Rough figures, taken from calculations and perturbed at random

| compound | system | theory | result |
|---|---|---|---|
| ZB GaAs | gallium–hydrogen defect pair (Ga_{As}–H_{i}) | approximate DFT-HSE06 | association energy (energy cost of separating the pair) for neutral defects 1.59 eV |
| cubic Sc2O3 | nitrogen–nitrogen defect pair (N_{O}–N_{O}) | approximate DFT-HSE06 | association energy (energy cost of separating the pair) for N_{O}^{0} + N_{O}^{2+} ⇌ (N_{O}–N_{O})^{2+} 3.96 eV |